Q: What does ML-r2SCAN+D3 give for melt-quenched amorphous S0.38Se0.35Ge0.13Ga0.08Te0.06 (remark: a learned potential made the glass)?
A: The per-atom formation energy is -0.18 eV atom⁻¹.

Task: estimate the ML-r2SCAN+D3 result for amorphous As23Sb18Se59 (remark: a learned potential made the glass).
Answer: per-atom formation energy -0.09 eV atom⁻¹

Q: What does ML-r²SCAN give for amorphous Al40Si36Y24 oxynitride with 35% N (remark: a learned potential made the glass)?
A: The per-atom formation energy is -2.52 eV atom⁻¹.

Task: estimate the ML-r2SCAN+D3 result for melt-quenched amorphous Te0.59Si0.24Se0.17 (remark: a learned potential made the glass).
Answer: per-atom formation energy -0.05 eV atom⁻¹

Task: estimate the ML-r²SCAN result for melt-quenched amorphous aluminum yttrium titanium oxynitride (Al0.77Y0.17Ti0.06O1.113N0.278) (remark: a learned potential made the glass).
Answer: per-atom formation energy -2.82 eV atom⁻¹

Q: What does ML-r²SCAN give for melt-quenched amorphous La0.53Al0.32Si0.15O1.57 (remark: a learned potential made the glass)?
A: The per-atom formation energy is -3.43 eV atom⁻¹.

Q: What does ML-r²SCAN give for melt-quenched amorphous Si0.53Y0.37La0.1O1.77 (remark: a learned potential made the glass)?
A: The per-atom formation energy is -3.35 eV atom⁻¹.

Task: estimate the ML-r2SCAN+D3 result for melt-quenched amorphous S0.66Ge0.17Se0.17 (remark: a learned potential made the glass).
Answer: per-atom formation energy -0.08 eV atom⁻¹

Task: estimate the ML-r²SCAN result for melt-quenched amorphous Si0.91La0.09Ox (remark: a learned potential made the glass).
Answer: per-atom formation energy -2.99 eV atom⁻¹

Task: estimate the ML-r2SCAN+D3 result for melt-quenched amorphous Se0.77Sb0.15Ge0.05As0.03 (remark: a learned potential made the glass).
Answer: per-atom formation energy -0.04 eV atom⁻¹

Task: estimate the ML-r2SCAN+D3 result for melt-quenched amorphous Se0.63Ga0.37 (remark: a learned potential made the glass).
Answer: per-atom formation energy -0.56 eV atom⁻¹

Task: estimate the ML-r2SCAN+D3 result for melt-quenched amorphous S0.81Sb0.1Si0.09 (remark: a learned potential made the glass).
Answer: per-atom formation energy -0.16 eV atom⁻¹

Q: What does ML-r2SCAN+D3 give for amorphous Ge6Si7Ga2Se85 (remark: a learned potential made the glass)?
A: The per-atom formation energy is -0.09 eV atom⁻¹.

Q: What does ML-r2SCAN+D3 give for non-crystalline GeSiTeSe (atomic ratio Ge:Si:Te:Se = 17:14:49:20) (remark: a learned potential made the glass)?
A: The per-atom formation energy is -0.05 eV atom⁻¹.

Task: estimate the ML-r²SCAN result for melt-quenched amorphous lanthanum tellurium strontium oxynitride (La0.79Te0.13Sr0.08O0.844N0.454) (remark: a learned potential made the glass).
Answer: per-atom formation energy -2.33 eV atom⁻¹

Task: estimate the ML-r2SCAN+D3 result for amorphous Ge35Si22Ga3Te40 (remark: a learned potential made the glass).
Answer: per-atom formation energy 0.06 eV atom⁻¹

Task: estimate the ML-r2SCAN+D3 result for melt-quenched amorphous As0.69Sb0.16Si0.15 (remark: a learned potential made the glass).
Answer: per-atom formation energy -0.03 eV atom⁻¹

Task: estimate the ML-r2SCAN+D3 result for melt-quenched amorphous Ga0.44Si0.27Te0.21Se0.08 (remark: a learned potential made the glass).
Answer: per-atom formation energy -0.23 eV atom⁻¹

Q: What does ML-r2SCAN+D3 give for melt-quenched amorphous S0.54As0.29Ge0.17 (remark: a learned potential made the glass)?
A: The per-atom formation energy is -0.14 eV atom⁻¹.

Task: estimate the ML-r²SCAN result for melt-quenched amorphous Y0.51Al0.32Si0.17O1.58 (remark: a learned potential made the glass).
Answer: per-atom formation energy -3.44 eV atom⁻¹

Q: What does ML-r2SCAN+D3 give for amorphous Sb40Ga60 (remark: a learned potential made the glass)?
A: The per-atom formation energy is -0.23 eV atom⁻¹.

Q: What does ML-r2SCAN+D3 give for melt-quenched amorphous Te0.51Ga0.34As0.15 (remark: a learned potential made the glass)?
A: The per-atom formation energy is -0.20 eV atom⁻¹.

Task: estimate the ML-r2SCAN+D3 result for amorphous Ge27Se27Te46 (remark: a learned potential made the glass).
Answer: per-atom formation energy -0.02 eV atom⁻¹

Q: What does ML-r2SCAN+D3 give for melt-quenched amorphous Se0.64Si0.22Ge0.14 (remark: a learned potential made the glass)?
A: The per-atom formation energy is -0.31 eV atom⁻¹.

Q: What does ML-r²SCAN give for melt-quenched amorphous Y0.47Si0.38Ta0.1Sc0.05O1.79 (remark: a learned potential made the glass)?
A: The per-atom formation energy is -3.39 eV atom⁻¹.

Task: estimate the ML-r²SCAN result for amorphous Ti51S49 oxide (remark: a learned potential made the glass).
Answer: per-atom formation energy -2.41 eV atom⁻¹

Q: What does ML-r2SCAN+D3 give for melt-quenched amorphous Ge0.59Se0.27Sb0.07S0.07 (remark: a learned potential made the glass)?
A: The per-atom formation energy is -0.04 eV atom⁻¹.

Q: What does ML-r²SCAN give for amorphous Ta52Sc48 oxide (remark: a learned potential made the glass)?
A: The per-atom formation energy is -3.14 eV atom⁻¹.

Task: estimate the ML-r2SCAN+D3 result for melt-quenched amorphous Te0.41Sb0.33Ge0.2Se0.06 (remark: a learned potential made the glass).
Answer: per-atom formation energy 0.02 eV atom⁻¹

Task: estimate the ML-r²SCAN result for melt-quenched amorphous silicon scandium oxynitride (Si0.71Sc0.29O1.006N0.566) (remark: a learned potential made the glass).
Answer: per-atom formation energy -2.39 eV atom⁻¹

Q: What does ML-r2SCAN+D3 give for amorphous Ge17As21S40Te22 (remark: a learned potential made the glass)?
A: The per-atom formation energy is -0.08 eV atom⁻¹.

Q: What does ML-r²SCAN give for melt-quenched amorphous silicon yttrium oxynitride (Si0.86Y0.14O1.197N0.489) (remark: a learned potential made the glass)?
A: The per-atom formation energy is -2.40 eV atom⁻¹.